Estimated by a model fitted to DFT

According to surrogate r2SCAN+rVV10, MgSiN2(100) on monoclinic HfO2(10-1) has a work of separation of 2.4 J/m².
At the surrogate r2SCAN+rVV10 level, Ta2Ni(110) on Au(110) shows a work of separation of 4.3 J/m².
According to surrogate r2SCAN+rVV10, Ru2Si(001) on VB(111) has a work of separation of 4.7 J/m².
According to surrogate r2SCAN+rVV10, NiCl2(0001) on RbI(100) has a work of separation of 0.2 J/m².
According to surrogate r2SCAN+rVV10, TiAl(001) on ThRh3(111) has a work of separation of 4.5 J/m².
According to surrogate r2SCAN+rVV10, Ga(010) on N-ended TaN(11−21) (ε-TaN structure) (remark: this method has passed no lab check, and failed one on pairs that react) has a work of separation of 2 J/m².
At the surrogate r2SCAN+rVV10 level, TiC(100) on TiW(111) [bcc (111)] shows a work of separation of 3.4 J/m².
At the surrogate r2SCAN+rVV10 level, NaBr(100) on tetragonal BaTiO3(100) shows a work of separation of 1.1 J/m².
According to surrogate r2SCAN+rVV10, Pd(100) on Nb2AlC(0001) has a work of separation of 5.7 J/m².
According to surrogate r2SCAN+rVV10, Ir(100) on Pt3Ge(101) has a work of separation of 4.4 J/m².
At the surrogate r2SCAN+rVV10 level, Cu2ZnSnS4(001) on SrMoO4(001) shows a work of separation of 0.9 J/m².
According to surrogate r2SCAN+rVV10, RbLuS2(0001) on RbHoS2(0001) has a work of separation of 1.3 J/m².
At the surrogate r2SCAN+rVV10 level, c-BN(110) on BaWO4(101) shows a work of separation of 0.6 J/m².
At the surrogate r2SCAN+rVV10 level, Pm-3m TmAu(110) on P63/mmc InSe(0001) (remark: this method failed a lab check: work of separation) shows a work of separation of 1.1 J/m².
At the surrogate r2SCAN+rVV10 level, ZrTe3(10-1) on NiAs(10-11) shows a work of separation of 1.3 J/m².
At the surrogate r2SCAN+rVV10 level, NbB(010) covered by Sr(001) (remark: this method has passed no lab check, and failed one on pairs that react) shows a work of separation of 1.6 J/m².
According to surrogate r2SCAN+rVV10, YMg(100) on ScGe2(001) has a work of separation of 2.7 J/m².
At the surrogate r2SCAN+rVV10 level, P63/mmc Ti(0001) on Pnma LaRhO3(001) (remark: this method failed a lab check: work of separation) shows a work of separation of 6.2 J/m².
At the surrogate r2SCAN+rVV10 level, TaNi2(112) on In(110) shows a work of separation of 2.9 J/m².
According to surrogate r2SCAN+rVV10, NdB6(111) on TiNiSn(110) (remark: this method failed a lab check: work of separation) has a work of separation of 2.3 J/m².
At the surrogate r2SCAN+rVV10 level, orthorhombic BaTiO3(100) on cubic SrZrO3(100) shows a work of separation of 3.1 J/m².
At the surrogate r2SCAN+rVV10 level, PtTe2(0001) on ThNi2(10-11) shows a work of separation of 1.6 J/m².
According to surrogate r2SCAN+rVV10, TaNi2(110) on BeSiN2(010) (remark: this method failed a lab check: work of separation) has a work of separation of 2.8 J/m².
According to surrogate r2SCAN+rVV10, TiB(210) on Zr2N2S(0001) (remark: this method failed a lab check: work of separation) has a work of separation of 2.9 J/m².
At the surrogate r2SCAN+rVV10 level, PrMg(100) on Pt2B(0001) shows a work of separation of 3.6 J/m².
According to surrogate r2SCAN+rVV10, CaMoO4(001) on K2PdCl4(001) has a work of separation of 0.2 J/m².
At the surrogate r2SCAN+rVV10 level, La2SiO5(−101) covered by Ir(111) (remark: this method failed a lab check: a work of adhesion's change between two substrates) shows a work of separation of 1.3 J/m².
At the surrogate r2SCAN+rVV10 level, AgScSe2(0001) on InGaZnO4(11-20) shows a work of separation of 1 J/m².
At the surrogate r2SCAN+rVV10 level, P4/mmm FePd(001) on Im-3m Nb(100) shows a work of separation of 4.7 J/m².
According to surrogate r2SCAN+rVV10, Im-3m Cr(111) on Fm-3m YH2(111) has a work of separation of 1.9 J/m².
At the surrogate r2SCAN+rVV10 level, DyH2(110) on BaBiO3(10-1) (remark: this method failed a lab check: work of separation) shows a work of separation of 2.8 J/m².
According to surrogate r2SCAN+rVV10, Sc2O3(100) on SrS(100) has a work of separation of 0.8 J/m².